Formula  Symmetry  Functional  Remark  Result
CuCd₂GaTe₄  I4̄2m, #121  ML-r²SCAN  -  hole mass 0.54 m_e
Ca₂Nb₅B₄  Fmmm, #69  ML-r²SCAN  -  mean linear thermal expansion at 300 K 7.0 ppm/K
monolayer ZrNCl on VSe2  -  ML-r2SCAN+rVV10 with HSE06 band edges  this method failed a lab check  electron barrier 0.60 eV
amorphous As17Se58Te25  -  ML-r2SCAN+D3  a learned potential made the glass  formation energy 0.05 eV/atom
Mo₁₀Au₃O₃₄F₇  C222₁, #20  ML-r2SCAN+rVV10  -  formation energy -1.79 eV per atom
La₆ZrMo₃As₄P₄  Pmmn, #59  ML-r²SCAN  -  bulk modulus 95 GPa
Sr₄GeN₄  P1̄, #2  ML-r2SCAN+rVV10  -  bulk modulus 81 GPa
NbVCP  P6/mmm  ML-r²SCAN  -  phonon-limited resistivity at 300 K 25.8 μΩ cm